Estimates from a network trained on simulations for materials that may not exist (not simulated directly)

Li₂₀Yb₃TlSb₁₀ in P3, trigonal was studied in ML-r2SCAN meta-GGA, where its modulus of rigidity equals 26.2 GPa.

Zn₄MoO₆ in C2/c, monoclinic was studied in ML-r2SCAN+U and HSE06, where its high-frequency dielectric constant ε∞ equals 4.57.

amorphous 40.8Sc₂O₃–59.2ZrO₂ (mol%) was studied in ML-r2SCAN+rVV10 (remark: a learned potential made the glass), where its formation energy per atom (E_form) equals -3.74 eV atom⁻¹.

NaTlS₃ in Cm, monoclinic was studied in ML-r2SCAN+rVV10, where its effective mass of holes equals 1.20 m₀.

Within ML-r2SCAN meta-GGA, SrScAl in Cmce is found to have an ωp of 1.46 eV.

Within ML-r2SCAN meta-GGA, Rh in Cu at 600 K is found to have a free energy of solute segregation to grain boundaries of -0.13 eV.

Within ML-HSE06 hybrid DFT, Ge₂O₃ in P1̄, triclinic is found to have a predicted energy gap of 3.65 eV.

Within ML-r2SCAN meta-GGA, Hf solute in hcp Co at 450 K is found to have a free energy of solute segregation to grain boundaries of -0.69 eV.

Within ML-r2SCAN meta-GGA, CaAlCrTe₄ in Imma, orthorhombic is found to have a modulus of rigidity of 13.8 GPa.

Within ML-r2SCAN+rVV10, P42/mnm RuO2(110) on P-3m1 Sc2C(0001) (remark: this method failed a lab check) is found to have an interface separation energy of 5.48 J/m^2.

Within ML-HSE06+SOC, Al0.5625Ga0.4375P/In0.0625Al0.1875Ga0.75As on GaAs(001) (remark: this method failed a lab check) is found to have a conduction band lineup (In₀.₀₆₂₅Al₀.₁₈₇₅Ga₀.₇₅As measured from Al₀.₅₆₂₅Ga₀.₄₃₇₅P) of 0.21 eV.

Ni₇₁Si₂₉ amorphous alloy (2.284 g/cm3) was studied in ML-r2SCAN+rVV10 (remark: a learned potential made the glass), where its formation energy per atom (E_form) equals -0.26 eV atom⁻¹.

Within an ML model of a dielectric-dependent hybrid+SOC, SrHf0.25Ti0.75O3/CaHfO3 on Ba0.5Sr0.5TiO3(001) (remark: this method failed a lab check) is found to have a valence band lineup (SrHf₀.₂₅Ti₀.₇₅O₃ measured from CaHfO₃) of 0.49 eV.

a tetragonal CuMnAs(001)/cubic ZnS(110) stack was studied in ML-r2SCAN+rVV10 (remark: this method failed a lab check), where its interface separation energy equals 1.41 J/m^2.

Within ML-r2SCAN with HSE06's shift, amorphous 61.5HfO₂–28.6ZrO₂–9.9Al₂O₃ (mol%) (remark: a learned potential made the glass; this method failed a lab check) is found to have a predicted optical band gap Eg from the Tauc plot of 5.35 eV.

Within ML-r2SCAN and HSE06, Sr₂GdNbO₆ in I4/m, tetragonal is found to have a total (electronic + ionic) dielectric constant of 40.1.